* CeSCl in P4/nmm: ML-r2SCAN+U and HSE06 strongest infrared line 163 cm-1
* C4H4LiN4O6 in Amm2: ML-r2SCAN+rVV10 and HSE06 strongest infrared line 2723 cm-1
* Fr4TcO5 in I4: ML-r²SCAN strongest infrared line 623 cm-1
* Sr3OsO7 in P2_12_12_1: ML-r2SCAN+U and HSE06 strongest infrared line 573 cm-1
* BaNd2Te4 in Pnma: ML-r2SCAN+rVV10 and r2SCAN strongest infrared line 113 cm-1
* PuUSiSnO8 in Cm: ML-r2SCAN+U and HSE06 strongest infrared line 730 cm-1
* Cu3Ca(OH)6Cl2 in P2_1: ML-r2SCAN and HSE06 strongest infrared line 3252 cm-1
* CdPuF6 in R-3: ML-r2SCAN+U and HSE06 strongest infrared line 456 cm-1
* CoCrO3 in I4/mmm: ML-PBEsol+U strongest infrared line 559 cm-1
* GeP2S6 in R3: ML-r2SCAN+rVV10 and r2SCAN strongest infrared line 540 cm-1
* Sr3Cr(BO3)3 in R-3: ML-r2SCAN+U and HSE06 strongest infrared line 1200 cm-1
* CsYSrTe3 in Cmcm: ML-r2SCAN+rVV10 and r2SCAN strongest infrared line 126 cm-1
* MnZr4(PO4)6 in R-3: ML-r2SCAN+U and HSE06 strongest infrared line 988 cm-1
* SrDy2O4 in Fd-3m: ML-r²SCAN strongest infrared line 244 cm-1
* Ba2Zn2Fe2Cl7F7 in P2_1: ML-r²SCAN strongest infrared line 382 cm-1
* AgSr2Mn2Si4O14 in C2: ML-r2SCAN+U and HSE06 strongest infrared line 888 cm-1
* LiGaRh4O8 in F-43m: ML-r²SCAN strongest infrared line 533 cm-1
* Ba2MgSbAs in Cmc2_1: ML-r2SCAN+rVV10 and r2SCAN strongest infrared line 188 cm-1
* Zn2Si2As2SeS7 in R-3: ML-r2SCAN+rVV10 and r2SCAN strongest infrared line 521 cm-1
* Sr(GaH4)2 in Fddd: ML-r²SCAN strongest infrared line 1330 cm-1
* SrAlIn3P11 in Pca2_1: ML-r²SCAN strongest infrared line 291 cm-1
* ilmenite-type CoTiO3: ML-PBEsol+U strongest infrared line 447 cm-1
* Na4HgTe2 in P4/mmm: ML-r²SCAN strongest infrared line 124 cm-1
* Cs5Nb2B4Cl9 in Immm: ML-r2SCAN+rVV10 and r2SCAN strongest infrared line 790 cm-1
* As2SiO4 in Fd-3m: ML-r2SCAN+U and HSE06 strongest infrared line 800 cm-1
* La2Al5Cd2Ga5O20 in P312: ML-r²SCAN strongest infrared line 703 cm-1
* CaHfN2 in R-3m: ML-r²SCAN strongest infrared line 233 cm-1
* C4H14Cl2O10Te2Co2 in P-1: ML-r2SCAN+U+rVV10 and r2SCAN+U strongest infrared line 2492 cm-1
* BeAl2Se2S2 in C2: ML-r²SCAN strongest infrared line 466 cm-1
* LaTeF in P4/nmm: ML-r²SCAN strongest infrared line 176 cm-1
* LiHgNbO4 in P-421m: ML-r²SCAN strongest infrared line 395 cm-1
* RbY(NH2)4 in P4/n: ML-r2SCAN+rVV10 and r2SCAN strongest infrared line 689 cm-1